Surrogate-model predictions

compound & space group & system & method & result \\
\hline
2H-tungsten diselenide & P63/mmc, No. 194 & niobium–molybdenum defect pair (NbW–MoW) & estimated HSE06 hybrid DFT & pair binding energy ((Mo_W-Nb_W)⁻ formed from Mo_W⁰ + Nb_W⁻, isolated defects minus complex) -0.17 eV \\
zinc blende gallium(III) arsenide & F-43m, No. 216 & nickel–calcium defect pair (Ni_i–Ca_Ga) & ML-HSE06 hybrid DFT & pair binding energy (neutral pair from neutral constituents, isolated defects minus complex) 0.77 eV \\
4H-SiC & P63mc & interstitial Cr next to interstitial Mn & surrogate HSE06 hybrid DFT & pair binding energy ((Cr_i-Mn_i)⁻ formed from Cr_i⁻ + Mn_i⁰, isolated defects minus complex) 1.27 eV \\
diamond cubic Si & Fd-3m & interstitial Cl next to interstitial Ni & surrogate HSE06 hybrid DFT & pair binding energy (p-type limit, E_F = E_v, isolated defects minus complex) 0.27 eV \\
hexagonal lanthana & - & silicon–carbon defect pair (SiLa–CLa) & surrogate HSE06 hybrid DFT & pair binding energy ((C_La-Si_La)⁴⁺ formed from C_La³⁺ + Si_La⁺, isolated defects minus complex) 0.82 eV \\
magnesia & Fm-3m, No. 225 & fluorine–boron defect pair (F_i–B_Mg) & surrogate HSE06 hybrid DFT & pair binding energy (neutral pair from neutral constituents, isolated defects minus complex) 6.21 eV \\
monoclinic hafnia & P21/c, No. 14 & interstitial vanadium atom adjacent to an interstitial nitrogen atom & surrogate HSE06 hybrid DFT & pair binding energy ((N_i-vanadium_i)⁺ formed from N_i⁻ + vanadium_i²⁺, isolated defects minus complex) 1.5 eV \\
c-indium(III) oxide & - & beryllium–carbon defect pair (Be_i–C_O) & estimated HSE06 hybrid DFT & pair binding energy ((C_O-Be_i)⁴⁺ formed from C_O²⁺ + Be_i²⁺, isolated defects minus complex) -0.91 eV \\
β-silicon nitride & - & yttrium–bromine defect pair (YSi–BrN) & ML-estimated HSE06 hybrid DFT & pair binding energy ((Br_N-Y_Si)³⁻ formed from Br_N²⁻ + Y_Si⁻, isolated defects minus complex) -0.32 eV \\
wurtzite gallium(III) nitride & P63mc, No. 186 & manganese–yttrium defect pair (Mn_i–Y_Ga) & estimated HSE06 hybrid DFT & pair binding energy (n-type limit, E_F = E_c, isolated defects minus complex) 0.25 eV \\
alpha-germanium & - & lithium–magnesium defect pair (Li_i–Mg_Ge) & ML-HSE06 hybrid DFT & pair binding energy (neutral pair from neutral constituents, isolated defects minus complex) 1.46 eV \\
α-Al2O3 & R-3c & F on O's site next to In on Al's site & surrogate HSE06 hybrid DFT & pair binding energy ((F_O-In_Al)⁻ formed from F_O⁻ + In_Al⁰, isolated defects minus complex) 2.01 eV \\
α-quartz silicon dioxide & - & sulfur–oxygen defect pair (SO–OSi) & ML-predicted HSE06 hybrid DFT & pair binding energy (neutral pair from neutral constituents, isolated defects minus complex) 3.11 eV \\
2H-MoS2 & P63/mmc & La on Mo's site next to Ti on Mo's site & ML-predicted HSE06 hybrid DFT & pair binding energy (neutral pair from neutral constituents, isolated defects minus complex) 0.89 eV \\
Si2N2O & Cmc21 & Ga on Si's site next to a vacancy of O & ML-estimated HSE06 hybrid DFT & pair binding energy ((Ga_Si-V_O)⁺ formed from Ga_Si⁻ + V_O²⁺, isolated defects minus complex) 2.48 eV \\
zinc blende SiGe & - & nitrogen–zinc defect pair (N_i–Zn_Si), an ordered alloy & ML-predicted HSE06 hybrid DFT & pair binding energy ((Zn_Si-N_i)⁰ formed from Zn_Si⁻ + N_i⁺, isolated defects minus complex) 0.89 eV \\
HZO & Pc, No. 7 & indium–beryllium defect pair (InHf–BeHf), an ordered alloy & ML-predicted HSE06 hybrid DFT & pair binding energy (n-type limit, E_F = E_c, isolated defects minus complex) -0.05 eV \\
diamond (carbon) & - & silicon–nitrogen defect pair (SiC–NC) & ML-HSE06 hybrid DFT & pair binding energy (neutral pair from neutral constituents, isolated defects minus complex) 1 eV \\
tetragonal rutile stannic oxide & - & molybdenum–fluorine defect pair (MoSn–FO) & ML-predicted HSE06 hybrid DFT & pair binding energy ((F_O-Mo_Sn)⁺ formed from F_O⁺ + Mo_Sn⁰, isolated defects minus complex) 0.15 eV \\
β-Ga2O3 & C2/m & Hf on Ga's site next to interstitial N & ML-HSE06 hybrid DFT & pair binding energy (neutral pair from neutral constituents, isolated defects minus complex) 2.31 eV \\
boron nitride & F-43m, No. 216 & scandium–lanthanum defect pair (ScB–LaB) & ML-predicted HSE06 hybrid DFT & pair binding energy ((La_B-Sc_B)²⁺ formed from La_B²⁺ + Sc_B⁰, isolated defects minus complex) 0.88 eV \\
anatase titania & - & potassium–chlorine defect pair (K_i–Cl_O) & ML-predicted HSE06 hybrid DFT & pair binding energy ((Cl_O-K_i)²⁺ formed from Cl_O⁺ + K_i⁺, isolated defects minus complex) -0.13 eV \\
wurtzite aluminum nitride & P63mc, No. 186 & scandium–arsenic defect pair (ScAl–AsN) & estimated HSE06 hybrid DFT & pair binding energy ((As_N-Sc_Al)⁰ formed from As_N⁰ + Sc_Al⁰, isolated defects minus complex) -0.05 eV \\
monoclinic zirconium dioxide & P21/c, No. 14 & cobalt–sulfur defect pair (Co_i–S_O) & ML-estimated HSE06 hybrid DFT & pair binding energy ((S_O-Co_i)⁸⁺ formed from S_O⁶⁺ + Co_i²⁺, isolated defects minus complex) -1.92 eV \\
zinc blende indium(III) phosphide & F-43m, No. 216 & fluorine–beryllium defect pair (F_i–Be_In) & estimated HSE06 hybrid DFT & pair binding energy (n-type limit, E_F = E_c, isolated defects minus complex) -0.34 eV \\
wurtzite ZnO & P63mc & Ag on Zn's site next to P on O's site & surrogate HSE06 hybrid DFT & pair binding energy (neutral pair from neutral constituents, isolated defects minus complex) 1.29 eV \\